Q: What does ML-r2SCAN give for Sb$_{3}$Pb on an a-ZrO$_{2}$ substrate (remark: a learned potential made the glass)?
A: The work of adhesion W$_{ad}$ for rigid separation is 0.24 J/m2.

Task: estimate the ML-r2SCAN result for crystalline Ti3MoN4 on amorphous HfSiO4 (remark: a learned potential made the glass).
Answer: work of adhesion W$_{ad}$ for rigid separation 1.04 J/m2

Task: estimate the ML-r2SCAN result for Mg$_{3}$W on an a-SiO$_{2}$ substrate (remark: a learned potential made the glass).
Answer: work of adhesion W$_{ad}$ for rigid separation 1.26 J/m2

Task: estimate the ML-r2SCAN result for MnTa on an a-HfO$_{2}$ substrate (remark: a learned potential made the glass).
Answer: work of adhesion W$_{ad}$ for rigid separation 3.28 J/m2

Q: What does ML-r2SCAN give for Be$_{3}$Cd on an a-ZrO$_{2}$ substrate (remark: a learned potential made the glass)?
A: The work of adhesion W$_{ad}$ for rigid separation is 2.72 J/m2.

Task: estimate the ML-r2SCAN result for LuSn on an a-Al$_{2}$O$_{3}$ substrate (remark: a learned potential made the glass).
Answer: work of adhesion W$_{ad}$ for rigid separation 2.14 J/m2

Task: estimate the ML-r2SCAN result for crystalline Be on an a-ZrO$_{2}$ substrate (remark: a learned potential made the glass).
Answer: work of adhesion W$_{ad}$ for rigid separation 2.25 J/m2

Q: What does ML-r2SCAN give for CaMn on an a-HfO$_{2}$ substrate, with 4.5 interfacial O atoms per nm² (remark: a learned potential made the glass)?
A: The work of adhesion W$_{ad}$ for rigid separation is 3.03 J/m2.

Task: estimate the ML-r2SCAN result for BaPt on an a-ZrO$_{2}$ substrate, with 4.5 interfacial O atoms per nm² (remark: a learned potential made the glass).
Answer: work of adhesion W$_{ad}$ for rigid separation 2.70 J/m2

Task: estimate the ML-r2SCAN result for Ru$_{3}$Ir on an a-HfO$_{2}$ substrate (remark: a learned potential made the glass).
Answer: work of adhesion W$_{ad}$ for rigid separation 2.07 J/m2

Task: estimate the ML-r2SCAN result for largely disordered HfLu on an a-Al$_{2}$O$_{3}$ substrate (remark: a learned potential made the glass).
Answer: work of adhesion W$_{ad}$ for rigid separation 4.72 J/m2

Task: estimate the ML-r2SCAN result for In$_{3}$Sn on an a-Al$_{2}$O$_{3}$ substrate, with 2 interfacial O atoms per nm² (remark: a learned potential made the glass).
Answer: work of adhesion W$_{ad}$ for rigid separation 1.50 J/m2

Task: estimate the ML-r2SCAN result for Sr$_{3}$Ga on an a-Al$_{2}$O$_{3}$ substrate (remark: a learned potential made the glass).
Answer: work of adhesion W$_{ad}$ for rigid separation 2.46 J/m2

Task: estimate the ML-r2SCAN result for WZr on amorphous ZrO2 with 4.5 O/nm² between them (remark: a learned potential made the glass).
Answer: work of adhesion W$_{ad}$ for rigid separation 3.85 J/m2

Task: estimate the ML-r2SCAN result for GaRu on amorphous HfO2 (remark: a learned potential made the glass).
Answer: work of adhesion W$_{ad}$ for rigid separation 1.10 J/m2

Task: estimate the ML-r2SCAN result for Pd$_{3}$Ta on an a-HfSiO$_{4}$ substrate (remark: a learned potential made the glass).
Answer: work of adhesion W$_{ad}$ for rigid separation 0.84 J/m2